{"formula": "triclinic C₁₈H₁₅Cl₃PBi", "sg": "P1̄, #2", "xc": "ML-r2SCAN+rVV10 shifted to the HSE06 gap", "estimated excess of the optical onset over the energy gap [eV]": 0.08}
{"formula": "rhombohedral Ca₃NpI₈", "sg": "R3̄m, #166", "xc": "ML-r2SCAN+rVV10 shifted to the HSE06 gap", "estimated excess of the optical onset over the energy gap [eV]": 0.14}
{"formula": "KPdInO6", "sg": "P312", "xc": "ML-r2SCAN shifted to the HSE06 gap", "estimated excess of the optical onset over the energy gap [eV]": 0.05}
{"formula": "Sr6LaScAl2B4O18", "sg": "R-3", "xc": "ML-r2SCAN shifted to the HSE06 gap", "estimated excess of the optical onset over the energy gap [eV]": 0.07}